Calculated results with some random noise added

When diffusion of interstitial Br in polar orthorhombic hafnia (-1 charge state) is calculated with approximate r²SCAN (remark: In r2SCAN a form with the displaced host atom further from the guest, or the host further rearranged, lies up to 0.3 eV below the lowest compact form), the migration barrier Em in the [0 0 1] direction is 1.17 eV.

We ran approximate HSE06 on P(Si)-Bi(Si) in diamond cubic silicon (No. 227) and found that its (2+/+) charge transition level above the VBM is 0.41 eV.

We ran approximate HSE06 on a vacancy of C next to a vacancy of C in 3C-SiC (F-43m) and found that its (+/0) charge transition level above the VBM is 2.19 eV.

We ran approximate HSE06 on F(i)-Y(Zr) in monoclinic zirconium dioxide (No. 14) (remark: Y_Zr–F_i(0) can rearrange into a lower defect; the host may rearrange around Y_Zr–F_i(0); Y_Zr–F_i can rearrange into a lower defect; the host may rearrange around Y_Zr(+1); F_i(+1) can rearrange into a lower defect; F_i can rearrange into a lower defect) and found that its complex binding energy (positive means attraction) for Fermi level at the host's own trapped hole's level is 1.58 eV.

We ran approximate HSE06 on C on O's site next to Mg on Si's site in α-quartz SiO2 (P3221) and found that its (-/2-) charge transition level above the VBM is 5.8 eV.

We ran approximate HSE06 on N(i)-B(Ga) in wurtzite gallium(III) nitride (No. 186) and found that its complex binding energy (positive means attraction) for (B(Ga)–N(i))^+ formed from B(Ga)^0 + N(i)^+ is 0.76 eV.

When Va(O)-Va(O) in α-aluminum oxide is calculated with approximate HSE06, the (4+/2+) charge transition level above the VBM is 2.9 eV.

When Li(Ga)-C(O) in monoclinic gallium(III) oxide is calculated with approximate HSE06 (remark: C_O–Li_Ga(+4) has rearranged away from the named sites), the complex binding energy (positive means attraction) for (C(O)–Li(Ga))^4+ formed from C(O)^4+ + Li(Ga)^0 is 7.33 eV.